Properties predicted by machine learning for possibly hypothetical materials

With ML-r2SCAN with HSE06 band edges, we obtain for Mg on Sr's site in SrMg3TiN4 (I41/a) (remark: further charges may be stable) a (+1/0) defect level above the top of the valence band of 0.28 eV.
Calculations on the Hf(Ba) defect in beta-barium pentafluoroaluminate with ML-r2SCAN with HSE06 band edges (remark: further charges may be stable) yield a (+1/0) defect level above the top of the valence band of 7.86 eV.